Machine-learning estimates, not calculations

Within estimated r2SCAN+rVV10, a Ga(010) coating on TiO2-terminated BaTiO3(001) (cubic perovskite structure) (remark: this method failed a lab check: a work of adhesion's change between two substrates) is found to have a work of separation of 1.02 J/m². NbIr(100) grown on YNbO4(010) was studied in estimated r2SCAN+rVV10 (remark: this method failed a lab check: work of separation), where its work of separation equals 1.66 J/m².